Calculated results with some random noise added

approximate HSE06 run on monoclinic HfO2, Lu-on-Hf substitution paired with a vacant O site at nearest-neighbour distance finished: energy of the +1/0 transition above the valence band top = 4.13 eV